Properties predicted by machine learning for materials that may not exist

Q: What does ML-DFT-r2SCAN give for the (10-11) surface of Ti2BiS (space group P63/mmc)?
A: The work function Φ is 4.06 eV.

Task: estimate the ML-r²SCAN+rVV10 result for an Ag(001) coating on Nb2O5(111) (remark: this method failed a lab check).
Answer: reversible work per unit area to separate the interface into two free surfaces 0.71 J m-2

Q: What does ML-DFT-r2SCAN give for a (10-12)-oriented Zr2Zn3Ga surface (space group P63/mmc)?
A: The N adsorption energy (r2SCAN) is -2.05 eV.

Q: What does an ML model of the study of adsorption in HSE06 (starting from r²SCAN's structures) give for a (010)-oriented Sc10NiCO11 surface (space group C2/m)?
A: The H2O adsorption energy (HSE06) is -0.74 eV.

Q: What does ML-DFT-r2SCAN give for La5CoAg (space group C2/c)?
A: The intrinsic resistivity at 300 K is 224 μΩ·cm.

Task: estimate the ML-r²SCAN+rVV10 with HSE06 band edges result for the nitrogen self-interstitial in GaN (space group P63/mmc) (remark: further charges may be stable).
Answer: acceptor ionization energy (0/−1) 2.25 eV

Q: What does ML-DFT-r2SCAN give for HoBrGa (space group Pnma)?
A: The intrinsic resistivity at 300 K is 72 μΩ·cm.

Q: What does ML-r²SCAN and HSE06 give for K2ScCd2BTeO9 (space group C2/c)?
A: The optical dielectric constant is 3.22.

Task: estimate the ML-DFT-r2SCAN result for Ir2O3F (space group P21).
Answer: Drude plasma frequency 1.59 eV

Task: estimate the ML-DFT-HSE06 result for La on Hf's site in Ra3Hf2O7 (space group I4/mmm) (remark: further charges may be stable).
Answer: trap level E_t − E_v (+1/0) 0.53 eV

Task: estimate the ML-DFT-r2SCAN result for Hf2GaGe (space group P21/m).
Answer: Drude plasma frequency 4.04 eV

Q: What does ML-r²SCAN+rVV10 with HSE06 band edges give for C2/c BiO2(100) on F-43m BP(100)?
A: The valence band step from the substrate to the film is -0.92 eV.